{"formula": "MgSe (magnesium selenide)", "sg": "Pmmn, no. 59", "xc": "ML-r2SCAN+rVV10", "mean electron effective mass [m_e]": 0.250}
{"formula": "Na₂Zn₆GeP₂N₄", "sg": "P2₁2₁2, no. 18", "xc": "ML-r2SCAN", "mean electron effective mass [m_e]": 0.183}
{"formula": "Cs₂TiGe₃O₉", "sg": "P2, no. 3", "xc": "ML-r2SCAN", "mean electron effective mass [m_e]": 2.41}
{"formula": "Rb2SrHg2S4", "sg": "C2/m", "xc": "ML-r2SCAN+rVV10", "mean electron effective mass [m_e]": 0.33}
{"formula": "K₄Y₃LaO₈ (potassium yttrium lanthanum oxide)", "sg": "R-3m, no. 166", "xc": "ML-r2SCAN", "mean electron effective mass [m_e]": 0.77}
{"formula": "Rb₄KBr₅ (rubidium potassium bromide)", "sg": "Immm, no. 71", "xc": "ML-r2SCAN+rVV10", "mean electron effective mass [m_e]": 0.38}
{"formula": "K₂NaC₃O₆F₃", "sg": "P312, no. 149", "xc": "ML-r2SCAN", "mean electron effective mass [m_e]": 0.81}
{"formula": "Rb₂SnO₂ (rubidium tin oxide)", "sg": "P2₁2₁2₁, no. 19", "xc": "ML-r2SCAN", "mean electron effective mass [m_e]": 1.63}
{"formula": "MgGa₂SiAs₄", "sg": "I2₁2₁2₁, no. 24", "xc": "ML-r2SCAN+rVV10", "mean electron effective mass [m_e]": 0.157}
{"formula": "C₁₀H₆FClSe₂", "sg": "P-1, no. 2", "xc": "ML-r2SCAN+rVV10", "mean electron effective mass [m_e]": 3.4}
{"formula": "Sn₅TeSe₄", "sg": "P3m1, no. 156", "xc": "ML-r2SCAN+rVV10", "mean electron effective mass [m_e]": 0.238}
{"formula": "LaSc2BiS6", "sg": "P212121", "xc": "ML-r2SCAN+rVV10", "mean electron effective mass [m_e]": 1.79}
{"formula": "MgCdSe2", "sg": "P-4m2", "xc": "ML-r2SCAN+rVV10, without spin-orbit coupling, over all directions", "mean electron effective mass [m_e]": 0.178}
{"formula": "CuScSnS₃ (copper scandium tin sulfide)", "sg": "P4/nmm, no. 129", "xc": "ML-r2SCAN", "mean electron effective mass [m_e]": 0.48}
{"formula": "NaAcW₂O₈ (sodium actinium tungsten oxide)", "sg": "I-4, no. 82", "xc": "ML-r2SCAN", "mean electron effective mass [m_e]": 2.37}
{"formula": "Si9H11BrN2O3", "sg": "P-1", "xc": "ML-r2SCAN+rVV10", "mean electron effective mass [m_e]": 2.9}